Surrogate-model predictions

We ran surrogate r2SCAN+rVV10 on a tetragonal W<sub>5</sub>Si<sub>3</sub>(101)/hexagonal Co(10-11) junction and found that its work of separation is 4.69 J/m². When Pm-3m CoAl(100) on Fdd2 Au2O3(110) is calculated with surrogate r2SCAN+rVV10 (remark: this method failed a lab check: work of separation), the work of separation is 5.53 J/m². When a trigonal ZrSe<sub>2</sub>(0001)/hexagonal K<sub>3</sub>Sb(0001) junction is calculated with surrogate r2SCAN+rVV10, the work of separation is 0.57 J/m². When Zn(0001) on TaSi2(10−11) (C40 structure) is calculated with surrogate r2SCAN+rVV10 (remark: this method has passed no lab check, and failed one on pairs that react), the work of separation is 2.13 J/m². When a tetragonal VNi<sub>3</sub>(112)/hexagonal Be(10-10) junction is calculated with surrogate r2SCAN+rVV10, the work of separation is 4.89 J/m². We ran surrogate r2SCAN+rVV10 on an AlB2-type YSi<sub>2</sub>(11-20)/hexagonal Pt<sub>2</sub>Si<sub>3</sub>(0001) junction and found that its work of separation is 2.51 J/m². We ran surrogate r2SCAN+rVV10 on a hexagonal C(0001)/rhombohedral RbLaO<sub>2</sub>(0001) junction (remark: this method failed a lab check: work of separation) and found that its work of separation is 0.24 J/m². We ran surrogate r2SCAN+rVV10 on a trigonal PtSe<sub>2</sub>(0001)/α-Bi<sub>2</sub>Ti<sub>4</sub>O<sub>11</sub>(20-1) junction (remark: this method failed a lab check: work of separation) and found that its work of separation is 0.28 J/m². We ran surrogate r2SCAN+rVV10 on Fm-3m Cs2ZrCl6(111) on P-31m InSiTe3(0001) and found that its work of separation is 0.24 J/m². When Sc(0001) on WSi-ended W5Si3(110) (W5Si3 structure) is calculated with surrogate r2SCAN+rVV10 (remark: this method has passed no lab check, and failed one on pairs that react), the work of separation is 3.98 J/m². We ran surrogate r2SCAN+rVV10 on Fm-3m TaN(100) on Pm-3m TbZn(111) and found that its work of separation is 2.42 J/m². When a hexagonal Pm(0001)/orthorhombic ScSi(001) junction is calculated with surrogate r2SCAN+rVV10, the work of separation is 2.21 J/m². When I4/mcm Hf2Si(101) on C2/m Ti8Se3(001) is calculated with surrogate r2SCAN+rVV10, the work of separation is 2.93 J/m². When a SiO<sub>2</sub>(001) (P4<sub>1</sub>2<sub>1</sub>2)/tetragonal BaWO<sub>4</sub>(001) junction is calculated with surrogate r2SCAN+rVV10, the work of separation is 1.75 J/m². When a cubic GaSb(111)B/cubic PbS(111) junction is calculated with surrogate r2SCAN+rVV10, the work of separation is 0.87 J/m². When a CsCl-type PrHg(100)/hexagonal SrCuAs(10-10) junction is calculated with surrogate r2SCAN+rVV10 (remark: this method failed a lab check: work of separation), the work of separation is 1.64 J/m². We ran surrogate r2SCAN+rVV10 on Re(0001) in contact with TaN-terminated Ta<sub>2</sub>N(11−21) (remark: this method has passed no lab check, and failed one on pairs that react) and found that its work of separation is 4.67 J/m². We ran surrogate r2SCAN+rVV10 on a perovskite LaRhO<sub>3</sub>(001)/perovskite NdScO<sub>3</sub>(001) junction and found that its work of separation is 3.22 J/m². When P63/mmc SrIn2P2(0001) on I4/mmm Ba2PbO4(110) is calculated with surrogate r2SCAN+rVV10, the work of separation is 1.74 J/m². When a cubic Laves phase YNi<sub>2</sub>(100)/cubic ZrC(100) junction is calculated with surrogate r2SCAN+rVV10, the work of separation is 2.62 J/m². We ran surrogate r2SCAN+rVV10 on a cubic HoTe(100)/orthorhombic V<sub>2</sub>C(110) junction and found that its work of separation is 2.51 J/m². We ran surrogate r2SCAN+rVV10 on a rhombohedral KPrO<sub>2</sub>(0001)/enargite Cu<sub>3</sub>AsS<sub>4</sub>(010) junction and found that its work of separation is 0.54 J/m². We ran surrogate r2SCAN+rVV10 on a CaCu5-type YCo<sub>5</sub>(10-10)/chalcopyrite AgInTe<sub>2</sub>(110) junction (remark: this method failed a lab check: work of separation) and found that its work of separation is 1.9 J/m². We ran surrogate r2SCAN+rVV10 on I-4 Ni3P(110) on P213 CoSi(100) and found that its work of separation is 3.28 J/m².